Machine-learning estimates, not calculations

formula & theory & remark & W$_{sep}$ [J/m2] \\
\hline
NbP(001) on SrY$_{2}$O$_{4}$(001) & ML-predicted r²SCAN+rVV10 & this method failed a lab check: work of separation & 2.3 \\
Zn(10$\bar{1}$0) on Sn(101) & ML-predicted r²SCAN+rVV10 & - & 1 \\
Ni$_{3}$Se$_{2}$(10$\bar{1}$1) on Rb$_{2}$O(111) & ML-predicted r²SCAN+rVV10 & this method failed a lab check: work of separation & 0.5 \\
I4/mcm Hf2Si(211) on R-3m KErS2(0001) & ML-predicted r²SCAN+rVV10 & this method failed a lab check: work of separation & 0.3 \\
Ca(110) on TiGa$_{3}$(001) & ML-predicted r²SCAN+rVV10 & - & 1.8 \\
Fm-3m LaSe(100) on Fm-3m Mg2Ge(110) & ML-predicted r²SCAN+rVV10 & this method failed a lab check: work of separation & 1.2 \\
Pnma Pt2Ge3(001) on Fm-3m AgBr(111) & ML-predicted r²SCAN+rVV10 & this method failed a lab check: work of separation & 0.9 \\
Tl$_{2}$O(0001) on PbTe(100) & ML-predicted r²SCAN+rVV10 & - & 0.4 \\
TiIr$_{3}$(100) on ZrAl$_{3}$(001) & ML-predicted r²SCAN+rVV10 & - & 6.9 \\
Al(111) on Ta-ended Ta2N(10−11) (ε-Fe2N structure) & ML-predicted r²SCAN+rVV10 & this method has passed no lab check, and failed one on pairs that react & 3.6 \\
P4/nmm ZrSiSe(001) on Fm-3m NdS(100) & ML-predicted r²SCAN+rVV10 & - & 0.8 \\
Pm(0001) on RuTe$_{2}$(100) & ML-predicted r²SCAN+rVV10 & this method failed a lab check: work of separation & 2.5 \\
Pt$_{2}$Si(100) on Ge(110) & ML-predicted r²SCAN+rVV10 & this method failed a lab check: work of separation & 2.4 \\
α-W(100) on hexagonal Co(10$\bar{1}$1) & ML-predicted r²SCAN+rVV10 & - & 5 \\
TaNi$_{2}$(001) on YSb(100) & ML-predicted r²SCAN+rVV10 & - & 2.8 \\
LiPd(10$\bar{1}$1) on Ti$_{2}$N(110) & ML-predicted r²SCAN+rVV10 & - & 3 \\
PdCoO$_{2}$(01$\bar{1}$2) on Ni$_{3}$Ge(111) & ML-predicted r²SCAN+rVV10 & - & 2.2 \\
YZn(100) on AlAs(100) & ML-predicted r²SCAN+rVV10 & this method failed a lab check: work of separation & 2.8 \\
Pm-3m ThTe(110) on P213 CoSi(110) & ML-predicted r²SCAN+rVV10 & - & 2.4 \\
P63/mmc C(0001) on Pm-3m HfRu(110) & ML-predicted r²SCAN+rVV10 & - & 1 \\
Na(110) on RuB$_{2}$(110) & ML-predicted r²SCAN+rVV10 & - & 2 \\
LaOBr(001) on MgSiAs$_{2}$(001) & ML-predicted r²SCAN+rVV10 & - & 0.3 \\
α-W(111) on Co$_{2}$FeSi(111) & ML-predicted r²SCAN+rVV10 & - & 6.4 \\
Fe$_{3}$C(110) on Re(10$\bar{1}$0) & ML-predicted r²SCAN+rVV10 & - & 5.3 \\
ZrMo$_{2}$(110) on HfPdSn(110) & ML-predicted r²SCAN+rVV10 & this method failed a lab check: work of separation & 3.7 \\
CuS(0001) on RbLuO$_{2}$(0001) & ML-predicted r²SCAN+rVV10 & this method failed a lab check: work of separation & 0.8 \\
Ni(111) on Bi$_{2}$Te$_{2}$Se(0001) & ML-predicted r²SCAN+rVV10 & this method failed a lab check: work of separation & 1.5 \\
MgO(100) on BaSnO$_{3}$(110) & ML-predicted r²SCAN+rVV10 & - & 0.9 \\
RbSmS$_{2}$(10$\bar{1}$4) on cubic CdSe(110) & ML-predicted r²SCAN+rVV10 & - & 0.6 \\
NbGe$_{2}$(0001) on Ca$_{2}$Ge(100) & ML-predicted r²SCAN+rVV10 & this method failed a lab check: work of separation & 1.5 \\
Li(100) on LuRh$_{2}$(100) & ML-predicted r²SCAN+rVV10 & - & 2.4 \\
R3c LiTaO3(11-20) on Pnnm CaCl2(100) & ML-predicted r²SCAN+rVV10 & - & 1 \\